Machine-learning estimates, not calculations

monoclinic zirconium oxide in P21/c, migration of the Fe_Zr–Va_Zr pair, monoclinic, triply negative | estimated DFT-HSE06 | migration barrier: 2.88 eV
tetragonal titania in I41/amd, migration of the Zn_Ti–Va_Ti pair, anatase, net charge -4 | estimated DFT-r2SCAN | migration barrier: 2.28 eV
cadmium(II) telluride, migration of the Sn_Cd–Va_Cd pair, doubly negative | ML-estimated DFT-r2SCAN | migration barrier: 1.38 eV
rhombohedral lanthanum aluminum oxide in R-3c, molybdenum hopping between interstitial positions, rhombohedral, triply positive | ML-estimated DFT-r2SCAN | migration barrier: 2.06 eV